ML-r2SCAN+rVV10 predicts that the As₂S₂O homobilayer (remark: this method failed a lab check) has a work of separation of 0.289 J m⁻².